A fitted model's guesses for possibly hypothetical materials.

When ScAl2Si3 [I4/mmm] is calculated with ML-r²SCAN, the solar absorptance α_s (opaque) is 34.0 %. When the KLaS2 (10-11) surface [R-3m] is calculated with ML-r2SCAN+rVV10, the predicted surface bandgap E_g is 2.62 eV. When MoO3(100) [Pnma] on top of BeO2H2(011) [P212121] is calculated with ML-r2SCAN+rVV10, the interfacial dipole is 0.39 eV. When Mg4Sr3Ca4 [C2/m] is calculated with ML-r²SCAN, the L* is 87.2.